Formula	Symmetry	Functional	Result
Li₂SnTeSeS	Iba2, #45	ML-GW (G0W0 from r2SCAN)	estimated spin-orbit-corrected direct band-gap energy 2.58 eV
Sr₃AgRuO₆	R3̄c, #167	ML-r2SCAN	vib. free energy (1000 K) -298 meV atom⁻¹